compound	symmetry	case	functional	result
Li4LaPuScSbSe8	Pc, #7	-	ML-DFT (r2SCAN)	average lattice thermal conductivity κL at 300 K without isotope scattering (Boltzmann transport equation, r2SCAN) 0.92 W/mK
LiHoTe2	R-3m, #166	at 300 K	ML-DFT (r2SCAN)	lattice thermal conductivity without isotope scattering 1.74 W/mK
Lu4O5	I212121, #24	at 300 K	ML-DFT (r2SCAN)	lattice thermal conductivity without isotope scattering 8.5 W/mK
Ca3ScIrO6	R-3c, #167	at 300 K	ML-DFT (r2SCAN)	lattice thermal conductivity without isotope scattering 4.8 W/mK
AgNbO3	P21/c, #14	at 300 K	ML-DFT (r2SCAN)	lattice thermal conductivity without isotope scattering 1.57 W/mK
Ra2ZrS4	I4/mmm, #139	-	ML-r2SCAN+rVV10	average lattice thermal conductivity κL at 300 K without isotope scattering (Boltzmann transport equation, r2SCAN) 2.00 W/mK
RbNb2AsS10	Cm, #8	at 300 K	ML-DFT (r2SCAN)	lattice thermal conductivity without isotope scattering 0.64 W/mK
ordered Ba1.5Ca0.5Li4MgSi2As6	P-1, #2	at 300 K	ML-DFT (r2SCAN)	lattice thermal conductivity without isotope scattering 1.51 W/mK
MnFeIn2O6	Pc, #7	at 300 K	ML-DFT (r2SCAN)	lattice thermal conductivity without isotope scattering 4.3 W/mK
C22H15Cl2O6P	P1, #1	at 300 K	ML-r2SCAN+U	lattice thermal conductivity without isotope scattering 1.20 W/mK
Na2ZrSe3	C2/m	at 300 K	ML-r2SCAN+rVV10	lattice thermal conductivity without isotope scattering 1.82 W/mK
Ge5P12Se5	P21/m, #11	at 300 K	ML-r2SCAN+rVV10	lattice thermal conductivity without isotope scattering 2.64 W/mK
Be3Sn2O7	C2/m, #12	at 300 K	ML-DFT (r2SCAN)	lattice thermal conductivity without isotope scattering 20.3 W/mK
TmOI	P4/nmm, #129	temperature: 300	ML-r2SCAN+rVV10	average lattice thermal conductivity κL at 300 K without isotope scattering (Boltzmann transport equation, r2SCAN) 6.0 W/mK
Ag2HgSiTe4	I-4, #82	at 300 K	ML-r2SCAN+rVV10	lattice thermal conductivity without isotope scattering 0.38 W/mK
Ba3Cu3La4O12	I4/mcm	at 300 K	ML-DFT (r2SCAN)	lattice thermal conductivity without isotope scattering 2.18 W/mK
Cs3Cu3Se2Cl4	P-1	-	ML-DFT (r2SCAN)	average lattice thermal conductivity κL at 300 K without isotope scattering (Boltzmann transport equation, r2SCAN) 0.42 W/mK
Ba2SnS4	Pnma, #62	at 300 K	ML-r2SCAN+rVV10	lattice thermal conductivity without isotope scattering 0.52 W/mK
NiNb2N4	P2/c, #13	-	ML-DFT (r2SCAN)	average lattice thermal conductivity κL at 300 K without isotope scattering (Boltzmann transport equation, r2SCAN) 9.7 W/mK
RbCaMn4O8	Cc, #9	at 300 K	ML-r2SCAN+U	lattice thermal conductivity without isotope scattering 4.1 W/mK
KBS2	P63/mmc	-	ML-DFT (r2SCAN)	average lattice thermal conductivity κL at 300 K without isotope scattering (Boltzmann transport equation, r2SCAN) 0.85 W/mK
ZnF2·2H2O	C2/m, #12	-	ML-DFT (r2SCAN)	average lattice thermal conductivity κL at 300 K without isotope scattering (Boltzmann transport equation, r2SCAN) 3.18 W/mK
CdBaP	P3112	-	ML-r2SCAN+rVV10	average lattice thermal conductivity κL at 300 K without isotope scattering (Boltzmann transport equation, r2SCAN) 1.75 W/mK
Sr2SiSnO5	Pm, #6	-	ML-DFT (r2SCAN)	average lattice thermal conductivity κL at 300 K without isotope scattering (Boltzmann transport equation, r2SCAN) 1.70 W/mK
ZnAl2Te2Se2	C2, #5	at 300 K	ML-r2SCAN+rVV10	lattice thermal conductivity without isotope scattering 7.8 W/mK
TlGaCl4	Pbcm, #57	at 300 K	ML-r2SCAN+rVV10	lattice thermal conductivity without isotope scattering 0.37 W/mK
Ca3SbAs	Pnma, #62	at 300 K	ML-r2SCAN+rVV10	lattice thermal conductivity without isotope scattering 1.11 W/mK
Nb4Co5Bi5	I-4, #82	temperature: 300	ML-DFT (r2SCAN)	average lattice thermal conductivity κL at 300 K without isotope scattering (Boltzmann transport equation, r2SCAN) 8.8 W/mK
Bi3Ge2O8F	C2/c	at 300 K	ML-DFT (r2SCAN)	lattice thermal conductivity without isotope scattering 1.14 W/mK
Sr2SbI	R-3m, #166	temperature: 300	ML-r2SCAN+rVV10	average lattice thermal conductivity κL at 300 K without isotope scattering (Boltzmann transport equation, r2SCAN) 1.26 W/mK
Rb3Ba3Mg2Cu2As5	C2/c	at 300 K	ML-r2SCAN+rVV10	lattice thermal conductivity without isotope scattering 1.06 W/mK
Ba2TiS3F2	Pnma, #62	at 300 K	ML-DFT (r2SCAN)	lattice thermal conductivity without isotope scattering 2.30 W/mK